Estimated by a model fitted to DFT

compound; theory; remark; W_sep [J/m2]
hexagonal V₂AlC(101̄0) on cubic TiRu(100); ML-predicted r2SCAN+rVV10; -; 3
I41/amd Sn(100) on R-3m NaN3(11-20); ML-predicted r2SCAN+rVV10; this method failed a lab check: work of separation; 0.3
P4/mmm CoPt(001) on I-43m Ca4Al6O13(100); ML-predicted r2SCAN+rVV10; this method failed a lab check: work of separation; 0.7
tetragonal In(101) on tetragonal Gd₂BiO₂(001); ML-predicted r2SCAN+rVV10; -; 1.7
cubic ZrRu(111) on tetragonal Pt₂Si(100); ML-predicted r2SCAN+rVV10; -; 4.1
Pm-3n W(111) on P-3m1 CaMg2Sb2(0001); ML-predicted r2SCAN+rVV10; this method failed a lab check: work of separation; 2.5
monoclinic CoGe(110) on InSe(0001) (P6̄m2); ML-predicted r2SCAN+rVV10; this method failed a lab check: work of separation; 0.7
P63/mcm Hf5Ge3(10-10) on Im-3m Fe(110); ML-predicted r2SCAN+rVV10; -; 4.3
hexagonal YCo₅(101̄0) on trigonal MgCl₂(0001); ML-predicted r2SCAN+rVV10; this method failed a lab check: work of separation; 0.4
hexagonal Ti₂AlC(0001) on cubic BaNbO₃(110); ML-predicted r2SCAN+rVV10; -; 2.6
orthorhombic CrB(021) on hexagonal V₂AlC(0001); ML-predicted r2SCAN+rVV10; -; 6.9
cubic Li(111) on rhombohedral Y₆WO₁₂(101̄1); ML-predicted r2SCAN+rVV10; this method failed a lab check: work of separation; 2
hexagonal Zn(101̄0) on tetragonal BaTe₃(101); ML-predicted r2SCAN+rVV10; this method failed a lab check: work of separation; 0.7
tetragonal MnPt(001) on rhombohedral InSe(0001); ML-predicted r2SCAN+rVV10; this method failed a lab check: work of separation; 1.3
hexagonal ScB₂(112̄0) on cubic Ra(110); ML-predicted r2SCAN+rVV10; -; 1.6
hexagonal Zr(0001) on cubic Rb₂Te(111); ML-predicted r2SCAN+rVV10; this method failed a lab check: work of separation; 0.7
R-3m MoB2(10-14) on Fd-3m Si(100); ML-predicted r2SCAN+rVV10; this method failed a lab check: work of separation; 2.8
cubic Rh(100) on tetragonal ZrS(001); ML-predicted r2SCAN+rVV10; -; 2.7
R32 Ni3S2(10-11) on I-42d AgGaS2(110); ML-predicted r2SCAN+rVV10; this method failed a lab check: work of separation; 0.8
cubic PrH₂(111) on hexagonal Ta₂AlC(0001); ML-predicted r2SCAN+rVV10; -; 2.6
B-terminated ZrB₂(0001) with a Sr(001) overlayer; ML-predicted r2SCAN+rVV10; this method has passed no lab check, and failed one on pairs that react; 3
tetragonal GeO₂(100) on cubic Cu₂O(110); ML-predicted r2SCAN+rVV10; -; 1.1
F-43m CuCl(100) on P-1 HfZrO4(001) [baddeleyite (001)]; ML-predicted r2SCAN+rVV10; -; 0.9
orthorhombic AuSn₄(010) on cubic Sc₃InN(110); ML-predicted r2SCAN+rVV10; -; 2